ML estimates for possibly hypothetical materials

ML-r2SCAN+rVV10 gives melt-quenched amorphous C₁₆P₁₃Si₄₉Zr₂₂ (ρ = 2.525 g/cm³) (remark: a learned potential made the glass) a formation energy of -0.19 eV per atom.
ML-DFT (r2SCAN) gives the largely disordered ReTl/HfO₂ interface (remark: a learned potential made the glass; this method failed a lab check) an EWF of 4.07 eV.
ML-r2SCAN+rVV10 with HSE06 band edges predicts that a Pd₇Se₄(110) (P2₁2₁2) contact to CaS(100) (Fm-3m) (remark: this method failed a lab check) has a Schottky barrier to the conduction band of 1.61 eV.
ML-DFT (r2SCAN) predicts that VRh on 6H-SiC(0001) has an interface energy of 0.57 J/m².
ML-r2SCANh predicts that BiOsSe (space group #14) has a static dielectric constant ε_0 of 29.6.
ML-r2SCAN+rVV10 gives Zn2HfTe3 (space group C2/m) a modulus of rigidity of 20.2 GPa.
ML-DFT (r2SCAN) gives Er₃B₅O₁₂ (space group #53) (remark: 4f levels left out) an estimated energy band gap of 6.06 eV.
an ML model of a dielectric-dependent hybrid + SOC gives a β-Al₀.₂₅In₀.₂₅Ga₁.₅O₃/β-Ga₁.₅Al₀.₅O₃ heterostructure, coherently strained to (010)-oriented β-Al₁.₂₅Ga₀.₇₅O₃ (remark: this method failed a lab check) an electron barrier from the first layer into the second layer of 0.59 eV.
ML-DFT (r2SCAN) gives melt-quenched amorphous Si₀.₅₅Mg₀.₂₆Ba₀.₁₉O₁.₅₅ (remark: a learned potential made the glass) an ε(0) of 7.9.
ML-r2SCAN+rVV10 gives a Sb(0001)/Sr-terminated SrSnO₃(010) stack (remark: this method failed a lab check) an interfacial cleavage energy of 0.36 J/m².
ML-r2SCAN+rVV10 with HSE06 band edges gives the ZrSiS/monolayer SnO junction (remark: this method failed a lab check) a Schottky barrier to the conduction band of 2.55 eV.
ML-DFT (r2SCAN) gives NaSn2(AsO4)3 (space group R-3c) a m_h of 3.03 m₀.
ML-DFT (r2SCAN) predicts that MoPd₁₂Ga₃ (space group #123) has a Drude plasma frequency of 2.79 eV.
ML-DFT (r2SCAN) predicts that K6CaCl8 (space group Pnnm) has a clamped-ion permittivity ε_∞ computed with the r2SCAN functional of 2.27.
ML-DFT (r2SCAN) gives a neutral missing O atom in Ni₂Pt₃O₄ (space group #71) (O-rich) a ΔE_f of 2.61 eV.
ML-HSE06 + SOC gives an In₀.₃₁₂₅Ga₀.₆₈₇₅P₀.₈₇₅Sb₀.₁₂₅/In₀.₃₁₂₅Al₀.₆₈₇₅P₀.₈₇₅Sb₀.₁₂₅ heterostructure, coherently strained to (001)-oriented In₀.₅Ga₀.₅P (remark: this method failed a lab check) an electron barrier from the first layer into the second layer of -0.12 eV.